Properties predicted by machine learning for possibly hypothetical materials (not first-principles results)

We ran ML-r2SCAN on orthorhombic RbGa2 in No. 74 and found that its ε_2^inter(1.5 eV) is 16.3. When La6AsP2S3 in C2/m is calculated with ML-r2SCAN+rVV10, the ε_2^inter(1.5 eV) is 0.334. We ran ML-r2SCAN on monoclinic ZrTi2N in No. 10 and found that its ε_2^inter(1.5 eV) is 25.5. We ran ML-r2SCAN on orthorhombic CaAu4Ir in No. 65 and found that its ε_2^inter(1.5 eV) is 26.2. We ran ML-r2SCAN on tetragonal La2RhPdMn2O2 in No. 115 and found that its ε_2^inter(1.5 eV) is 12.5. We ran ML-r2SCAN on cubic Ge3La in No. 221 and found that its ε_2^inter(1.5 eV) is 30.4. We ran ML-r2SCAN on cubic La2PdRhSe2 in No. 225 and found that its ε_2^inter(1.5 eV) is 7.2. When monoclinic Ca3Au3Mg in No. 12 is calculated with ML-r2SCAN, the ε_2^inter(1.5 eV) is 16.4. We ran ML-r2SCAN on tetragonal Y5AgIn2 in No. 140 and found that its ε_2^inter(1.5 eV) is 21.0. We ran ML-r2SCAN on Ca2Ag9Ba in R-3m and found that its ε_2^inter(1.5 eV) is 13.5. We ran ML-r2SCAN on orthorhombic YbPtIn2 in No. 63 and found that its ε_2^inter(1.5 eV) is 19.9. When tetragonal CaZnPd in No. 107 is calculated with ML-r2SCAN, the ε_2^inter(1.5 eV) is 19.3. When CoNi4Pd3 in I4/mmm is calculated with ML-r2SCAN, the ε_2^inter(1.5 eV) is 29.7. We ran ML-r2SCAN on tetragonal URu2Mg2 in No. 139 and found that its ε_2^inter(1.5 eV) is 31.2. We ran ML-r2SCAN on cubic MgAg2In in No. 225 and found that its ε_2^inter(1.5 eV) is 7.3. When trigonal SrYNb8Al8Pd6 in No. 156 is calculated with ML-r2SCAN, the ε_2^inter(1.5 eV) is 30.4. We ran ML-r2SCAN on cubic Y2IrPtZn6 in No. 225 and found that its ε_2^inter(1.5 eV) is 16.2. We ran ML-r2SCAN on tetragonal LaRu2Ga2C in No. 123 and found that its ε_2^inter(1.5 eV) is 20.8. We ran ML-r2SCAN on rhombohedral LiBa3Cu5Ag in No. 146 and found that its ε_2^inter(1.5 eV) is 17.7. When Mn2Ni5Mo8Pt5 in Cmc21 is calculated with ML-r2SCAN, the ε_2^inter(1.5 eV) is 45.4. We ran ML-r2SCAN on V2RuGe in P21/m and found that its ε_2^inter(1.5 eV) is 35.5. We ran ML-r2SCAN on Pd5Fe7 in C222 and found that its ε_2^inter(1.5 eV) is 26.4. When orthorhombic LaMg6Pd in No. 38 is calculated with ML-r2SCAN, the ε_2^inter(1.5 eV) is 28.0. We ran ML-r2SCAN on trigonal Mg2Ga2Ge5 in No. 149 and found that its ε_2^inter(1.5 eV) is 28.5. When Ba8Ga3Zn2 in Cmcm is calculated with ML-r2SCAN, the ε_2^inter(1.5 eV) is 17.3. We ran ML-r2SCAN on monoclinic La2NiZn in No. 11 and found that its ε_2^inter(1.5 eV) is 24.5. We ran ML-r2SCAN on cubic Sr2MgAsS6 in No. 225 and found that its ε_2^inter(1.5 eV) is 1.53. When tetragonal Cu2GaCaTe4 in No. 121 is calculated with ML-r2SCAN+rVV10, the ε_2^inter(1.5 eV) is 1.85. When triclinic Sr2Sn2Sb2PtRh3 in No. 1 is calculated with ML-r2SCAN, the ε_2^inter(1.5 eV) is 17.6. We ran ML-r2SCAN on hexagonal TbSiAg in No. 189 and found that its ε_2^inter(1.5 eV) is 19.6. When tetragonal Sr2Ir3CoSb4 in No. 115 is calculated with ML-r2SCAN, the ε_2^inter(1.5 eV) is 18.7. We ran ML-r2SCAN on hexagonal Y3Rh9Sb3Pt2 in No. 189 and found that its ε_2^inter(1.5 eV) is 29.6.